Values estimated by a neural network (not calculations).

Ta$_{11}$Ru [Immm] / ML-DFT (r2SCAN) / max. atomic-sphere spin moment m$_s$ 0.36 μ_B
HfNi$_2$Sb$_2$ [P4/nmm] / ML-DFT (r2SCAN) / max. atomic-sphere spin moment m$_s$ 0.27 μ_B
Ba$_2$NiH$_5$ [I4mm] / ML-DFT (r2SCAN) / max. atomic-sphere spin moment m$_s$ 0.54 μ_B
La$_4$Co$_3$Pt [Pmm2] / ML-DFT (r2SCAN) / max. atomic-sphere spin moment m$_s$ 1.60 μ_B
Ni12Sn3Sb2P5 [Pmmm] / ML-DFT (r2SCAN) / max. atomic-sphere spin moment m$_s$ 0.27 μ_B
La$_3$FeAlO$_7$ [P6$_3$] / ML-DFT (r2SCAN) / max. atomic-sphere spin moment m$_s$ 3.35 μ_B
Y$_3$Ni$_7$Al$_2$ [R-3m] / ML-DFT (r2SCAN) / max. atomic-sphere spin moment m$_s$ 0.26 μ_B
MnPd$_3$W [C2/c] / ML-DFT (r2SCAN) / max. atomic-sphere spin moment m$_s$ 4.00 μ_B
KCoH$_4$ [I4/mcm] / ML-r2SCAN+U / max. atomic-sphere spin moment m$_s$ 1.46 μ_B
Mg2MoB6 [Pbam] / ML-DFT (r2SCAN) / max. atomic-sphere spin moment m$_s$ 0.43 μ_B
Mn$_2$SiS$_4$ [Pnma] / ML-DFT (r2SCAN) / max. atomic-sphere spin moment m$_s$ 4.34 μ_B
SrCo$_2$Bi$_2$B [P4/mmm] / ML-DFT (r2SCAN) / max. atomic-sphere spin moment m$_s$ 1.09 μ_B
Ti$_2$FeRuSb$_2$ [P3] / ML-DFT (r2SCAN) / max. atomic-sphere spin moment m$_s$ 1.72 μ_B
Rb$_6$Co$_2$O$_7$ [P2$_1$/c] / ML-r2SCAN+U / max. atomic-sphere spin moment m$_s$ 3.01 μ_B
GdMnIn$_3$ [I4mm] / ML-DFT (r2SCAN) / max. atomic-sphere spin moment m$_s$ 6.96 μ_B
NiVO2 [Fd-3m] / ML-r2SCAN+U / max. atomic-sphere spin moment m$_s$ 1.83 μ_B